Calculated results with some random noise added

- α-Al2O3, vacancy of O next to interstitial H: approximate HSE06 (remark: the atom fills the vacancy) ε(+1/-1) referenced to the valence band edge 6.66 eV
- monoclinic HfO2 (P21/c), complex of a nitrogen atom occupying an oxygen site and scandium substituting for hafnium: approximate HSE06 thermodynamic charge transition level (+2/+1) from the valence band 1.52 eV